NiNaK2Cl6 in P-3m1 / ML-HSE06 / estimated electronic band gap: 0.06 eV
NiMoO3 in P-1 / ML-HSE06 / estimated electronic band gap: 1.49 eV
MgGe2Se5 in I-42d / ML-HSE06 / estimated electronic band gap: 2.33 eV
Lu17CuSb6S36 in Pm / ML-HSEsol / estimated electronic band gap: 1.70 eV
Mg3Sb2As4 in I4122 / ML-GW (G0W0 from HSE06) / estimated electronic band gap: 1.32 eV
NbZn16Si15O48 in P1 / ML-HSE06 / estimated electronic band gap: 1.90 eV
Bi3VO7 in P63 / ML-HSE06 / estimated electronic band gap: 3.85 eV
NpCeRb3Cs2Se6 in P-1 / ML-HSE06 / estimated electronic band gap: 2.02 eV
Al2DyNaTe7 in P4/nbm / ML-DD-r²SCANH (remark: 4f levels left out) / estimated electronic band gap: 1.33 eV
Au2SrS2 in I41/amd / ML-DD-r²SCANH with spin-orbit coupling / estimated electronic band gap: 2.76 eV
K2NiF4-type CoLaSrO4 in I4mm / ML-HSE06 / estimated electronic band gap: 2.87 eV
Sr4Ba3O7 in Immm / ML-DD-RSH-CAM with spin-orbit coupling / estimated electronic band gap: 5.27 eV